Rough figures, taken from calculations and perturbed at random

approximate HSE06 gives Fe on the Ga sublattice paired with the Mg-on-Ga substitution at nearest-neighbour distance in alpha-GaN a binding energy (positive if they attract) (Fermi level at mid-gap) of 0.07 eV. approximate HSE06 gives a nearest-neighbor pair of a Mg_Zr substitution and Cl in place of one O atom in monoclinic ZrO2 (space group P21/c) a pair binding energy for a Fermi level at mid-gap of 1.62 eV. approximate HSE06 predicts that the first-neighbour pair formed by the S_O substitutional defect and substitutional Mg on the Si site in alpha-quartz SiO2 (remark: Mg_Si–S_O(+3) has rearranged away from the named sites; Mg_Si–S_O(+3) may not be converged; the host may rearrange around Mg_Si–S_O(+3); the host may rearrange around Mg_Si(+1); a lower state of Mg_Si(+1) may be missing; S_O(+2) may not be converged; the host may rearrange around S_O(+2)) has a complex binding energy, Mg_Si(+1) + S_O(+2) → Mg_Si–S_O(+3) of 7.17 eV. approximate HSE06 predicts that the Al_Hf-H_i pair in HfZrO4 (space group Pc) (an ordered alloy) (remark: the host may rearrange around Al_Hf(+1)) has a binding energy for E_F pinned at the host's own trapped hole's level of -0.02 eV. approximate HSE06 gives the nearest-neighbour configuration of one C atom in place of a host O atom and Nb at a site normally held by Hf in monoclinic HfO2 (space group P21/c) a binding energy (positive if they attract) (C_O(+1) + Nb_Hf(+1) → C_O–Nb_Hf(+2)) of 0.61 eV.